Crystal & Space group & System & Functional & Remark & Result \\
\hline
junction between β-(InxGa1−x)2O3 (x = 0.25) and β-(AlxGa1−x)2O3 (x = 0.375), (010) orientation, at the in-plane lattice constant of β-Al0.5Ga1.5O3 & - & - & an ML model of a dielectric-dependent hybrid + SOC & this method failed a lab check & electron barrier from the first layer into the second 1.35 eV \\
NaSr4CuO4(CO3)2 & I-42m & - & ML-r2SCAN & - & static dielectric constant 12.1 \\
AgMg2LaTe4 & P2/m & - & ML-r2SCAN & - & shear modulus 21.5 GPa \\
CaPt4Ge12 & Im-3 & - & ML-PBEsol + SOC & - & phonon-limited resistivity at 300 K 96 μΩ cm \\
amorphous Ti39Si36La25 oxide & - & - & ML-HSE06 & a learned potential made the glass & predicted gap with tail states 4.61 eV \\
WP2 on AlAs(001) & - & - & ML-r2SCAN with HSE06 band edges & this method failed a lab check & electron barrier 0.91 eV \\
amorphous Ir45Si41La8Nb6 oxide & - & - & ML-r2SCAN with HSE06's shift & a learned potential made the glass; this method failed a lab check & predicted Tauc gap 4.09 eV \\
Al3O4Br & Cmcm & Br vacancy & ML-DD-RSH-CAM & further charges may be stable & transition level above valence band (+1/0) 5.66 eV \\
Ba0.5Pb0.5SnO3/PbSnO3 on PrScO3(001) & - & - & an ML model of a dielectric-dependent hybrid + SOC & this method failed a lab check & electron barrier from the first layer into the second 0.38 eV \\
Sc3AlAs4 & P-43m & neutral Sc vacancy, scandium-rich environment & ML-r2SCAN+rVV10 & - & formation energy 4.91 eV \\
PtAl2 on CdZnTe2(001) & - & - & ML-r2SCAN & - & interface energy 0.87 J/m² \\
FeCu3Sn8Ir8 & P3m1 & - & ML-r2SCAN & - & plasma frequency 3.33 eV \\
KLu3Cd2Co2O & Immm & - & ML-r2SCAN+rVV10 & - & predicted band gap 0.00 eV \\
Cu2HgSiTe4(103) [I-42m] covered by Ca(100) [Fm-3m] & - & - & ML-r2SCAN+rVV10 & this method failed a lab check & work of separation 2.21 J/m² \\
CsAlSeCl2 (001) surface & Pnma & - & ML-r2SCAN & - & ionization energy 5.86 eV \\
double-layer AgNH3I & - & - & ML-r2SCAN+rVV10 & this method failed a lab check & work of separation 0.303 J/m² \\
AlTaO4 & C2/c & - & ML-r2SCAN & - & mean linear thermal expansion at 300 K 5.3 ppm/K \\
Hf2ZrC3 (01-12) surface & P-3m1 & - & ML-r2SCAN & - & work function 4.13 eV \\
amorphous Se89Sb4Ge4Ga3 & - & - & ML-r2SCAN+D3 & a learned potential made the glass & formation energy 0.00 eV/atom \\
copper containing dissolved tellurium at 600 kelvin & - & - & ML-r2SCAN & - & free energy of segregation to grain boundaries -0.94 eV \\
Nb3Si2B2 & Immm & - & ML-r2SCAN & - & predicted band gap 0.00 eV \\
Th2SiCl (0001) surface & R-3m & - & ML-r2SCAN+rVV10 & - & surface energy 0.54 J/m2 \\
SrMgPdGa (0001) surface & R3m & - & ML-r2SCAN+rVV10 & - & work function 2.41 eV \\
LuZn11 & Pm-3m & - & ML-r2SCAN, quasi-harmonic to first order & - & mean linear thermal expansion at 300 K by r2SCAN 18.1 10⁻⁶/K \\